Values estimated by a neural network for known or invented materials.

compound & space group & case & functional & remark & result \\
\hline
As$_2$MgSn & No. 115 & - & ML-r²SCAN+rVV10 & - & electron band mass 0.080 mₑ \\
NdCoB5O10 & P21/c & - & ML-r²SCAN+U & - & hole effective mass 23.0 mₑ \\
Al0.1875Ga0.8125Sb/In0.375Al0.625As0.125Sb0.875 on InP(001) & - & - & ML-HSE06 with spin–orbit coupling & this method failed a lab check & conduction-band offset (In$_{0.375}$Al$_{0.625}$As$_{0.125}$Sb$_{0.875}$ minus Al$_{0.1875}$Ga$_{0.8125}$Sb) -0.04 eV \\
FrCa(N$_3$)$_3$·H$_2$Te & No. 2 & H vacancy & ML-HSE06 & further charges may be stable & (-/0) thermodynamic transition level above the valence band edge 2.04 eV \\
GaAs/In0.375Al0.375Ga0.25P on GaAs(001) & - & - & ML-HSE06 with spin–orbit coupling & this method failed a lab check & valence-band offset (GaAs minus In$_{0.375}$Al$_{0.375}$Ga$_{0.25}$P) 0.66 eV \\
CaIrO$_6$SnTi & No. 1 & antisite Ti on the Ca sublattice, in the growth that favours it most & ML-r²SCAN with HSE06 band edges & further charges may be stable & formation energy (E$_F$ = E$_g$/2) 2.66 eV \\
C$_{15}$H$_{17}$AsO$_2$S & No. 2 & - & ML-r²SCAN+rVV10 & - & electron band mass 5.7 mₑ \\
Cs2O2F3 & C2/c & - & ML-r2SCAN & - & α$_V$/3 at 300 K 33.6 ppm/°C \\
Zn$_2$SnO$_4$ (dizinc stannate) & No. 65 & Al-for-Zn substitution, in the growth that favours it most & ML-r²SCAN with HSE06 band edges & further charges may be stable & formation energy (E$_F$ = E$_g$/2) -0.84 eV \\
N$_6$Ru$_2$Zn$_3$Zr & No. 4 & - & ML-r²SCANh & without LO-TO splitting & ω$_{max}$(Γ) 783 cm-1 \\
CrTaO$_4$ (chromium(III) tantalate) & No. 12 & (201) surface, from the bulk band edges & ML-r²SCAN+U & - & ionization potential (IP) 6.55 eV \\
Th3Ge & Cmcm & (021) surface & ML-r2SCAN & - & E$_{vac}$ − E$_F$ 3.25 eV \\
F$_6$Ga$_2$Mn & No. 15 & - & ML-r²SCAN+U & - & shear modulus μ 15.0 GPa \\
Mn5In2Si & I4/mmm & (112) surface & ML-RPBE & - & C adsorption energy (RPBE) 1.91 eV \\
Ba$_3$(AsO$_4$)$_2$ (barium orthoarsenate) & No. 166 & I-for-Ba substitution & ML-DD-RSH-CAM & further charges may be stable & (0/+) thermodynamic transition level above the valence band edge 4.20 eV \\
Si$_{12}$Y & No. 139 & - & ML-r2SCAN & without LO-TO splitting & ω$_{max}$(Γ) 479 cm-1 \\